These calculated values have been blurred a little, so none is exact.

Next is Pb_Ge or Pb_Si at the Si₀.₅Ge₀.₅/Si(111) interface (0.65 × 10¹⁴ atoms per square centimeter) (remark: the alloy is an ordered stand-in), where approximate r²SCAN puts the change in the band discontinuities (Si₀.₅Ge₀.₅ minus silicon) at 0.02 eV.
As for interstitial O at the Ge/Si(110) interface (1.59 × 10¹⁴ atoms per square centimeter), the change in band offsets (germanium relative to silicon) with approximate r²SCAN comes out at 0.01 eV.
Next is Bi substituting for As or P at the In₀.₅Ga₀.₅As/InP(001) interface (0.72 × 10¹⁴ atoms per square centimeter), where approximate r²SCAN puts the change in the band offsets of In₀.₅Ga₀.₅As relative to InP at about -0.02 eV.
This section concerns substitutional P on the N site at the Al₀.₂₅Ga₀.₇₅N/GaN(0001) interface (0.71 × 10¹⁴ atoms per square centimeter), whose change in the band offsets of Al₀.₂₅Ga₀.₇₅N relative to GaN in approximate r²SCAN is about 0.0 eV.
Within the approximate r²SCAN approximation, the change in the band offsets of In₀.₅Al₀.₅As relative to In₀.₅Ga₀.₅As for Sc substituting for Al, Ga or In at the In₀.₅Al₀.₅As/In₀.₅Ga₀.₅As(001) interface (1.44 × 10¹⁴ atoms per square centimeter) takes the value 0.01 eV.
The value we adopt for the approximate HSE06 change in the band offsets of In₀.₅Ga₀.₅As relative to InP of Al substituting for Ga or In at the In₀.₅Ga₀.₅As/InP(001) interface (1.43 × 10¹⁴ atoms per square centimeter) is about 0.0 eV.
For O as an interstitial at the interface of GaP on Si(001) (1.69×10¹⁴ per cm²), we find the approximate r²SCAN change in the band discontinuities (GaP minus silicon) to be about 0.05 eV.
The approximate HSE06 result for the change in the band offsets of In₀.₅Al₀.₅P relative to In₀.₅Ga₀.₅P of B substituting for Al, Ga or In at the In₀.₅Al₀.₅P/In₀.₅Ga₀.₅P(001) interface (1.55 × 10¹⁴ atoms per square centimeter) is 0.0 eV.
Q: What is the approximate r²SCAN change in the band discontinuities (Si₀.₇₅Ge₀.₂₅ minus silicon) for interstitial O at the Si₀.₇₅Ge₀.₂₅/Si(001) interface (1.69 × 10¹⁴ atoms per square centimeter) (remark: the alloy is an ordered stand-in; a nearly equal site gives another shift)? A: about 0.1 eV.
The approximate r²SCAN result for the change in the band offsets of In₀.₂₅Ga₀.₇₅N relative to GaN of Mn substituting for Ga or In at the In₀.₂₅Ga₀.₇₅N/GaN(0001) interface (2.85 × 10¹⁴ atoms per square centimeter) (remark: a nearly equal site gives another shift) is about 0.1 eV.
In the approximate r²SCAN description of Sn_Ge or Sn_Si at the Si₀.₅Ge₀.₅/Si(001) interface (0.84 × 10¹⁴ atoms per square centimeter) (remark: the alloy is an ordered stand-in), the change in the band discontinuities (Si₀.₅Ge₀.₅ minus silicon) is -0.02 eV.
The approximate r²SCAN number for the change in the band offsets of In₀.₂₅Ga₀.₇₅As relative to GaAs of substitutional Bi on the As site at the In₀.₂₅Ga₀.₇₅As/GaAs(001) interface (0.78 × 10¹⁴ atoms per square centimeter) is 0.01 eV.
In this work, the change in the band discontinuities (Si₀.₇₅Ge₀.₂₅ minus silicon) for Pb_Ge or Pb_Si at the Si₀.₇₅Ge₀.₂₅/Si(110) interface (1.19 × 10¹⁴ atoms per square centimeter) (remark: the alloy is an ordered stand-in) at the approximate HSE06 level is 0.0 eV.
In approximate HSE06, the change in the band offsets of In₀.₂₅Ga₀.₇₅N relative to GaN associated with Mn in place of Ga or In at the interface of In0.25Ga0.75N on GaN(0001) (2.85×10¹⁴ per cm²) (remark: a nearly equal site gives another shift) is 0.14 eV.
Method: approximate r²SCAN; property: change in the band offsets of In₀.₂₅Ga₀.₇₅N relative to GaN; structure: substitutional P on the N site at the In₀.₂₅Ga₀.₇₅N/GaN(0001) interface (0.71 × 10¹⁴ atoms per square centimeter); value: about -0.02 eV.
For substitutional As on the P site at the In₀.₅Al₀.₅P/In₀.₅Ga₀.₅P(001) interface (0.78 × 10¹⁴ atoms per square centimeter), approximate r²SCAN gives the change in the band offsets of In₀.₅Al₀.₅P relative to In₀.₅Ga₀.₅P as about 0.0 eV.
